Calculated results with some random noise added

crystal, system, functional, remark, result
polar orthorhombic HfO2, C_O-Y_Hf complex, approximate HSE06, -, energy released by the reaction C_O(+2) + Y_Hf(-1) → C_O–Y_Hf(+1) 1.14 eV
4H-SiC, nearest-neighbor pair of a F_i interstitial and the silicon vacancy, approximate HSE06, v_Si–F_i can rearrange into a lower defect; v_Si can rearrange into a lower defect, binding energy in the neutral charge state 5.6 eV